Estimates for ideal, clean interfaces

## Fm-3m Ir(100) on Pnma YScO3(100)
estimated r2SCAN+rVV10 results
remark: this method failed a lab check: work of separation
work of separation (WoS): 2 J/m^2